Q: What does an ML model of a dielectric-dependent hybrid + SOC give for a SrSnO₃/SrHfO₃ heterostructure on a (001) Ba₀.₅Pb₀.₅Zr₀.₂₅Sn₀.₇₅O₃ substrate (remark: this method failed a lab check)?
A: The hole barrier from the first layer into the second is -0.11 eV.

Q: What does an ML model of a dielectric-dependent hybrid + SOC give for BaSnO3/SrTiO3 on LaScO3(001) (remark: this method failed a lab check)?
A: The hole barrier from the first layer into the second is -0.89 eV.

Q: What does an ML model of a dielectric-dependent hybrid + SOC give for a SrHf₀.₂₅Ge₀.₇₅O₃/LaAl₀.₇₅Y₀.₂₅O₃ heterostructure on a (001) Ba₀.₅Pb₀.₅Hf₀.₇₅Sn₀.₂₅O₃ substrate (remark: this method failed a lab check)?
A: The hole barrier from the first layer into the second is 0.08 eV.

Task: estimate the ML model of a dielectric-dependent hybrid + SOC result for La0.5Bi0.5Al0.75In0.25O3/Sr0.5Ca0.5ZrO3 on PbSnO3(001) (remark: this method failed a lab check).
Answer: hole barrier from the first layer into the second 0.74 eV

Q: What does an ML model of a dielectric-dependent hybrid + SOC give for a β-Ga₂O₃/β-Al₁.₂₅In₀.₅Ga₀.₂₅O₃ heterostructure on a (001) β-Al₀.₅In₀.₂₅Ga₁.₂₅O₃ substrate (remark: this method failed a lab check)?
A: The hole barrier from the first layer into the second is 0.14 eV.

Task: estimate the ML model of a dielectric-dependent hybrid + SOC result for PbSnO3/Ca0.5Pb0.5ZrO3 on Ba0.5Pb0.5TiO3(001) (remark: this method failed a lab check).
Answer: hole barrier from the first layer into the second -0.62 eV

Task: estimate the ML model of a dielectric-dependent hybrid + SOC result for a CaSnO₃/YScO₃ heterostructure on a (001) LaScO₃ substrate (remark: this method failed a lab check).
Answer: hole barrier from the first layer into the second -0.87 eV

Q: What does an ML model of a dielectric-dependent hybrid + SOC give for a PbHf₀.₂₅Ge₀.₇₅O₃/Sr₀.₅Pb₀.₅TiO₃ heterostructure on a (001) LaScO₃ substrate (remark: this method failed a lab check)?
A: The hole barrier from the first layer into the second is -0.16 eV.